Task: estimate the ML-r2SCAN+U and HSE06 result for SrV3O7 (Pnma).
Answer: ε_ionic 4.1

Q: What does ML-DFT-r2SCAN give for Y2Ag3GaS6 (C2/m)?
A: The ε_ionic is 13.

Task: estimate the ML-r2SCAN+U and HSE06 result for Sr3CoFeO6 (C2/c).
Answer: ε_ionic 11

Task: estimate the ML-DFT-r2SCAN result for IrPSe (Pbca).
Answer: ε_ionic 3.1

Q: What does ML-DFT-r2SCAN give for Y2HgO4 (C2/m)?
A: The ε_ionic is 9.

Task: estimate the ML-DFT-r2SCAN result for BaPo(PO4)2 (C2/c).
Answer: ε_ionic 11

Task: estimate the ML-r2SCAN and r2SCAN+rVV10 result for Sr4Cd4PBrCl12 (P21212).
Answer: ε_ionic 6

Q: What does ML-DFT-r2SCAN give for Mg2GaTaO6 (P21/c)?
A: The ε_ionic is 24.

Task: estimate the ML-PBEsol+U result for Ca3W2O7 (R3m).
Answer: ε_ionic 12

Q: What does ML-r2SCAN+U and HSE06 give for LiFe2AsSe2O12 (R3)?
A: The ε_ionic is 8.

Q: What does ML-DFT-r2SCAN give for Li4(OH)3Br (P21/m)?
A: The ε_ionic is 2.4.

Q: What does ML-r2SCAN and r2SCAN+rVV10 give for Y2Se2S (Pmc21)?
A: The ε_ionic is 12.

Task: estimate the ML-DFT-r2SCAN result for strontium pyrovanadate (C2/m).
Answer: ε_ionic 6

Q: What does ML-r2SCAN+U and HSE06 give for NaFe3(SO4)2(OH)6 (R-3m)?
A: The ε_ionic is 7.

Task: estimate the ML-DFT-r2SCAN result for MgTi4Co3Ni2Sb2As3 (P1).
Answer: ε_ionic 8

Q: What does ML-DFT-r2SCAN give for K2SbC6O8 (C2/m)?
A: The ε_ionic is 5.

Q: What does ML-r2SCAN and r2SCAN+rVV10 give for AsPS3 (Ima2)?
A: The ε_ionic is 1.3.

Task: estimate the ML-DFT-r2SCAN result for AgNbTeO6 (R3).
Answer: ε_ionic 17

Q: What does ML-DFT-r2SCAN give for ordered Sr1.5Ca1.5In2Sb2N2 (I41md)?
A: The ε_ionic is 14.

Q: What does ML-r2SCAN+U and HSE06 give for Mg31NiO32 (Pm-3m)?
A: The ε_ionic is 6.

Task: estimate the ML-r2SCAN and r2SCAN+rVV10 result for BaCa2AsN (P4/mmm).
Answer: ε_ionic 28

Q: What does ML-DFT-r2SCAN give for Al(TeO4)F (C2/c)?
A: The ε_ionic is 5.

Task: estimate the ML-r2SCAN+U+rVV10 and HSE06 result for Rb2UCl5 (Pnma).
Answer: ε_ionic 3.7

Task: estimate the ML-r2SCAN and r2SCAN+rVV10 result for CH4N3Cs (Pnma).
Answer: ε_ionic 3.6

Task: estimate the ML-r2SCAN and r2SCAN+rVV10 result for CdSn2O3 (Pnma).
Answer: ε_ionic 7

Task: estimate the ML-r2SCAN+U and HSE06 result for GaAs3P4O16 (Pm).
Answer: ε_ionic 5

Q: What does ML-DFT-r2SCAN give for silver antimony selenide (C2/c)?
A: The ε_ionic is 16.

Q: What does ML-DFT-r2SCAN give for Rb2ZnGe2O6 (C2221)?
A: The ε_ionic is 5.

Task: estimate the ML-DFT-r2SCAN result for Cd4BeS5 (I-4).
Answer: ε_ionic 3.6

Task: estimate the ML-r2SCAN and r2SCAN+rVV10 result for BaAg2Se2 (I41/amd).
Answer: ε_ionic 6

Task: estimate the ML-DFT-r2SCAN result for YRhO3 (Pnma).
Answer: ε_ionic 9

Q: What does ML-DFT-r2SCAN give for Cs3PTe2S2 (P1)?
A: The ε_ionic is 3.2.